Machine-learning estimates, not calculations

fcc Ir, interstitial F diffusion
functional: ML-r2SCAN meta-GGA
migration barrier: 1.65 eV

alpha-BeO, Fe replacing Be paired with a H interstitial defect
functional: ML-estimated HSE06 hybrid DFT
E_bind (neutral defects, > 0 is attractive): 1.52 eV